Estimates, from a fitted model

# ML-estimated thermal conductivity [W m⁻¹ K⁻¹]; ML-estimated highest phonon frequency [wavenumbers]
Cd0.13Hg0.87Se (F-43m): 0.80, 180
KB(WO4)2 (C2/c): 2.39, 1300
Sc0.13Al0.87N: 8.5, 820
TmAgP2: 17.9, 330
YPdAs: 2.38, 210
Ba3Mg12Sb10: 2.04, 250
Yb2HgSe4: 1.13, 200
RbLaTi2O6: 2.10, 840
Ca7ErB3Se3O19: 1.75, 1200
Lu2Ti2S7: 1.07, 390
Yb3Tm2Ti2Sb3O19: 2.88, 830
MnNiIr: 34.2, 260
Zr0.49Ti0.51CoSb: 11.8, 270
Ba0.55Sn0.45O: 1.79, 550
Ba0.31La0.001F2.69: 1.06, 820
Sr4.88Nd0.12As3O12F: 1.82, 920